Machine-learning estimates (not simulated directly):

When the AlAs1−xPx (x = 0.1875)–Hg0.25Zn0.5Cd0.25Se heterointerface grown on In0.125Ga0.875As(001) is calculated with ML-HSE06 + SOC (remark: this method failed a lab check), the hole barrier from the first layer into the second is 0.1 eV.

We ran ML-r²SCAN on monoclinic NaLuAs2O7 (space group C2) (temperature: 300 K) and found that its isotopically pure lattice thermal conductivity is 1.5 W/(m K).

When a tetragonal BeMgN2(100) slab (space group P4_12_12) is calculated with ML-r²SCAN, the ionization potential is 4.1 eV.

We ran ML-r²SCAN+U on tetragonal calcium selenate (CaSeO4) (space group I-4m2) and found that its electronic permittivity is 2.7.

We ran ML-r²SCAN on hexagonal Nb5Ge4 (space group P6_3/mcm) (remark: without LO-TO splitting) and found that its highest zone-center phonon is 309 cm-1.

When orthorhombic Ca2Ni5B4 (space group Fmmm) is calculated with ML-r²SCAN, the mean linear thermal expansion at 300 K is 10 ppm/K.

When amorphous Al24.7Zr10.9Hf4.2Y2.1O33.7N24.4 is calculated with ML-r²SCAN+rVV10 (remark: a learned potential made the glass), the density is 4.8 g/cm³.

We ran ML-r²SCAN+rVV10 with HSE06 band edges on AgMg (110) bonded to Hf-terminated SrHfO3 (101) and found that its electron barrier is 1.9 eV.

When orthorhombic ScTl (space group Pmma) is calculated with ML-r²SCAN, the plasma frequency is 3.5 eV.

When trigonal LiMg3Sc2S6 (space group P3m1) is calculated with ML-r²SCAN+rVV10, the bulk modulus is 75 GPa.

We ran ML-r²SCAN+rVV10 on amorphous Si65Hf30Al5 oxide (remark: a learned potential made the glass) and found that its formation energy is -3.2 eV/atom.

We ran ML-r²SCAN on a Fe3Al gate on a-HfO2, interfacial oxygen 4.5 nm⁻² (remark: a learned potential made the glass; this method failed a lab check) and found that its effective work function is 4.2 eV.

When the InxGa1−xSb (x = 0.1875)–In0.1875Al0.5Ga0.3125P0.1875Sb0.8125 heterointerface grown on InP(110) is calculated with ML-HSE06 + SOC (remark: this method failed a lab check), the electron barrier from the first layer into the second is 0.2 eV.

When monoclinic Sc2Te2S (space group C2/m) is calculated with ML-r²SCAN (remark: without LO-TO splitting), the highest zone-center phonon is 321 cm-1.

When amorphous Al-Si-Y-O (cation ratio Al:Si:Y = 56:23:21) is calculated with ML-HSE06 (remark: a learned potential made the glass), the predicted gap with tail states is 5.5 eV.

We ran ML-r²SCAN on cubic Sr2BiScO6 (space group Fm-3m) and found that its formation energy is -2.6 eV/atom.